trigonal H2 O2 V1 (P-3m1, #164) was studied in ML-r²SCAN+U, where its vibrational Helmholtz free energy at 100 K equals 162.9 meV atom⁻¹.
cubic Ag3 Nb1 Te4 (P-43m, #215) was studied in ML-r²SCAN+rVV10, where its vibrational Helmholtz free energy at 100 K equals 12.4 meV atom⁻¹.
Within ML-DFT-r2SCAN, tetragonal O4 Pb1 Ti1 (I4<sub>1</sub>md, #109) is found to have a vibrational Helmholtz free energy at 100 K of 61.0 meV atom⁻¹.
BiSbO4 (C2/c) was studied in ML-DFT-r2SCAN, where its vibrational Helmholtz free energy at 100 K equals 62.6 meV atom⁻¹.